Formula & Symmetry & Theory & Current spin polarization [%] \\
\hline
BaGeCuAs2 & I-4m2 & ML-r2SCAN & 5 \\
Sn$_5$Ni$_4$Y$_{18}$Sb$_2$Te & I$\bar{4}$ & ML-r2SCAN & 30 \\
IrCaNiO$_4$ & I4mm & ML-r2SCAN & -6 \\
Y4V6Ga3CoNi3 & C2 & ML-r2SCAN & -2 \\
IrNi$_4$Ru & F$\bar{4}$3m & ML-r2SCAN & 1 \\
Ta5CrCe4 & P4/mmm & ML-r2SCAN & -16 \\
Al$_4$NiLi$_2$ & Cmcm & ML-r2SCAN & 24 \\
ScZr4Co5 & R-3 & ML-r2SCAN & 51 \\
RuMgO$_3$ & R$\bar{3}$c & ML-r2SCAN & -100 \\
LiPd2Cu2 & Amm2 & ML-r2SCAN & 20 \\
GaMn$_4$Al$_5$ & P4/mmm & ML-r2SCAN & 27 \\
Cu$_4$Pt$_4$Co$_5$ & I4/m & ML-r2SCAN & 68 \\
SnPt$_2$V & P4/mmm & ML-r2SCAN & -1 \\
Au$_5$Ni$_4$Pt & P4/mmm & ML-r2SCAN & 44 \\
Ir$_3$FeK$_2$ & Cmmm & ML-r2SCAN & 18 \\
Zr8Al16Fe3Ru6 & Immm & ML-r2SCAN & 3 \\